Approximate values: calculated results with some random noise added.

The approximate HSE06 hybrid DFT number for the maximum saddle-point energy of jumps in which the solute moves of diffusion of silicon-site bismuth via silicon vacancies in 4H-silicon carbide (q = +1, unpaired electrons: 2) is 5.94 eV.
Applied to diffusion of tin-site indium via tin vacancies in rutile tin dioxide (q = -5) (remark: r2SCAN's barrier changed by -0.46 eV from the smaller supercell to the larger, so it may not be converged in the cell's size; The guest and the vacancy have formal charges of one sign, so they may repel, and be kept together only by the definition), approximate HSE06 hybrid DFT gives the maximum saddle-point energy of jumps in which the solute moves as about 1.85 eV.
Checked the approximate r2SCAN meta-GGA maximum saddle-point energy of jumps in which the solute moves for diffusion of germanium-site arsenic via germanium vacancies in diamond-cubic germanium (q = -2, unpaired electrons: 1) (remark: At the lowest form or the saddle a carrier is only weakly bound, and spreads over much of the supercell; The program warned of excitonic_instability at the lowest form or on the highest hop, so an electronic state may not be the lowest) and got about 0.65 eV.
The approximate HSE06 hybrid DFT value of the maximum saddle-point energy of jumps in which the solute moves for diffusion of zinc-site scandium via zinc vacancies in zinc-blende ZnTe (q = -1) is about 1.22 eV.
The approximate r2SCAN meta-GGA number for the maximum saddle-point energy of jumps in which the solute moves of Cl migration by the vacancy mechanism in Y2O3 (Ia-3, bixbyite, on O's site, paired with a vacancy of O, charge +3) is 1.91 eV.
The approximate r2SCAN meta-GGA functional places the maximum saddle-point energy of jumps in which the solute moves for Ga migration by the vacancy mechanism in SiC (F-43m, 3C, on Si's site, paired with a vacancy of Si, charge -2, unpaired electrons: 3) (remark: The lowest form has the vacancy as far from the guest as the definition allows, so they may repel, and be kept together only by the definition; If the spin changes on the way, to 1 unpaired electrons, the barrier in r2SCAN could be as low as 3.69 eV; If the spin changes on the way, to 1 unpaired electrons, the barrier in HSE06 could be as low as 3.60 eV) at 3.3 eV.
